Learned estimates of DFT results for known or invented materials:

When Cu2RhSr8 (space group C2/m) is calculated with ML-DFT-r2SCAN, the phonon-limited resistivity at 300 K is 46.1 μΩ cm. We ran ML-DFT-PBEsol on LiSc4Se3 (space group I4/mmm) and found that its phonon-limited resistivity at 300 K is 49 μΩ cm. When ordered In0.4Ga0.6 (space group P63/mmc) is calculated with ML-DFT-r2SCAN, the phonon-limited resistivity at 300 K is 17.7 μΩ cm. When ordered Li3Si0.5Ge0.5 (space group R3m) is calculated with ML-DFT-r2SCAN, the phonon-limited resistivity at 300 K is 25.8 μΩ cm. We ran ML-DFT-PBEsol on TiCu7 (space group Fm-3m) and found that its phonon-limited resistivity at 300 K is 17.1 μΩ cm. We ran ML-DFT-r2SCAN on Sc2CoNiGeRh (space group P2/m) and found that its phonon-limited resistivity at 300 K is 34.3 μΩ cm. We ran ML-DFT-r2SCAN on RhPd3Te8 (space group R-3) and found that its phonon-limited resistivity at 300 K is 48 μΩ cm. When TaNi2SSe (space group Pnma) is calculated with ML-DFT-r2SCAN, the phonon-limited resistivity at 300 K is 86 μΩ cm. We ran ML-DFT-PBEsol on Zn3Pr2Ge6 (space group Cmcm) and found that its phonon-limited resistivity at 300 K is 53 μΩ cm. When ZrHf2N (space group Cmmm) is calculated with ML-PBEsol+SOC, the phonon-limited resistivity at 300 K is 24.2 μΩ cm. When Ag2P (space group P4/nmm) is calculated with ML-PBEsol+SOC, the phonon-limited resistivity at 300 K is 18.8 μΩ cm. When Ba5La3Al3Ge6 (space group Cmce) is calculated with ML-DFT-r2SCAN, the phonon-limited resistivity at 300 K is 217 μΩ cm. We ran ML-DFT-PBEsol on Ga2La2NaP2F (space group I4/mmm) and found that its phonon-limited resistivity at 300 K is 47 μΩ cm. We ran ML-DFT-PBEsol on TiSc5N5 (space group C2/m) and found that its phonon-limited resistivity at 300 K is 23.7 μΩ cm. When Fe3Pd (space group Immm) is calculated with ML-DFT-PBEsol, the phonon-limited resistivity at 300 K is 4.52 μΩ cm. We ran ML-DFT-PBEsol on RhMo4Co6Fe2Ba (space group P3m1) and found that its phonon-limited resistivity at 300 K is 103 μΩ cm. When Mg4Y3S8 (space group C2/m) is calculated with ML-DFT-r2SCAN, the phonon-limited resistivity at 300 K is 45.4 μΩ cm. When GaCdLa (space group C2/m) is calculated with ML-DFT-r2SCAN, the phonon-limited resistivity at 300 K is 65 μΩ cm. We ran ML-DFT-r2SCAN on Hg2Tl7 (space group C2/m) and found that its phonon-limited resistivity at 300 K is 49 μΩ cm. When Zr7Ag11Rh2 (space group P4/mmm) is calculated with ML-DFT-r2SCAN, the phonon-limited resistivity at 300 K is 47 μΩ cm. When Cu10InMg3Si4S18 (space group P4/mmm) is calculated with ML-DFT-r2SCAN, the phonon-limited resistivity at 300 K is 82 μΩ cm. When AlH4Rh (space group Cmm2) is calculated with ML-DFT-r2SCAN, the phonon-limited resistivity at 300 K is 24.0 μΩ cm. We ran ML-PBEsol+SOC on SnSbTe (space group P213) and found that its phonon-limited resistivity at 300 K is 67 μΩ cm. When ordered Mg0.125Hg0.875Te (space group F-43m) is calculated with ML-DFT-r2SCAN, the phonon-limited resistivity at 300 K is 66 μΩ cm.